Approximate values from a learned model for materials that may not exist (not simulated directly)

ML-r2SCAN meta-GGA gives Hf5CoSb2(001) (#140) a WF of 3.7 eV.
ML-r2SCAN meta-GGA predicts that the (001) surface of Sr2Pd2Cu (Immm) has a WF of 2.1 eV.